BaNiCu [P63/mmc] | ML-r2SCAN | plasma frequency ωp: 3.52 eV
AsGaMg₂ [R3̄m, no. 166] | ML-r2SCAN | plasma frequency ωp: 3.70 eV
Ag₄₂CaN₁₄RuSn₈ [P3m1, no. 156] | ML-r2SCAN | plasma frequency ωp: 2.70 eV
Ir₂Mg₁₂Sc₄Y [P4/mmm, no. 123] | ML-r2SCAN | plasma frequency ωp: 3.27 eV
AlErMgPb₆Pd₁₅ [R3̄m, no. 166] | ML-r2SCAN | plasma frequency ωp: 3.35 eV
H₇O₈Ta₅ [C2/m, no. 12] | ML-r2SCAN+rVV10, from the Fermi surface | ⟨ħω_p⟩: 1.88 eV
GaLa₂Rh₅ [I4mm, no. 107] | ML-r2SCAN | plasma frequency ωp: 2.69 eV
Ag₃Al₁₀Ba₃Ca₄In₆ [Cmcm, no. 63] | ML-r2SCAN | plasma frequency ωp: 2.47 eV
Ca₅Ir₃Po₃Zr [P4̄2m, no. 111] | ML-r2SCAN | plasma frequency ωp: 2.58 eV
Co₂Lu₃Mg [P4/mmm, no. 123] | ML-r2SCAN | plasma frequency ωp: 3.71 eV
Ba2ScTe3 [P63/mmc] | ML-r2SCAN+rVV10 | plasma frequency ωp: 1.88 eV
In₃NiSr [I4mm, no. 107] | ML-r2SCAN | plasma frequency ωp: 5.19 eV